ML-HSE06 with spin-orbit coupling gives trigonal GeSb4O7 [P-3m1, #164] a predicted Eg of 2.73 eV.

ML-DFT-HSE06 gives monoclinic BaSiSe3 [P21/c, #14] a predicted Eg of 3.11 eV.

ML-DFT-HSE06 predicts that tetragonal CdMn2Te4 [P4mm, #99] has a predicted Eg of 0.00 eV.

an ML model of an optimally tuned hybrid with spin-orbit coupling gives orthorhombic PbSbF5 [Pbcm, #57] a predicted Eg of 6.85 eV.

ML-HSE06 with spin-orbit coupling predicts that rhombohedral Al4SnGeSb4 [R3m, #160] has a predicted Eg of 0.92 eV.

ML-DFT-HSE06 predicts that PbAg2CoF8 [P3] has a predicted Eg of 0.50 eV.

ML-DFT-HSE06 gives triclinic C9H11FTe2O3 [P-1, #2] a predicted Eg of 2.99 eV.

ML-DFT-HSE06 predicts that rhombohedral Sr2GaSbO6 [R-3, #148] has a predicted Eg of 3.33 eV.

ML-DFT-HSE06 gives tetragonal NaInSiSe4 [I-4, #82] a predicted Eg of 3.12 eV.

ML-DFT-HSE06 gives monoclinic CuV2S4 [C2/m, #12] a predicted Eg of 0.04 eV.

ML-DFT-HSE06 predicts that monoclinic NaZr5NbBi2O16 [C2, #5] has a predicted Eg of 4.32 eV.

ML-DFT-HSE06 predicts that monoclinic LiCuF3 [P21/c, #14] has a predicted Eg of 4.64 eV.

ML-DFT-HSE06 predicts that HgNb2O6 [Pbcn] has a predicted Eg of 4.24 eV.

ML-DFT-HSE06 gives orthorhombic Ba7Th14Ge3N18 [Cmmm, #65] a predicted Eg of 0.00 eV.

ML-DFT-HSE06 predicts that trigonal Sn2TaO6 [P-3, #147] has a predicted Eg of 2.33 eV.

ML-DFT-HSE06 predicts that monoclinic Tl2Ag2Se3S [C2, #5] has a predicted Eg of 0.20 eV.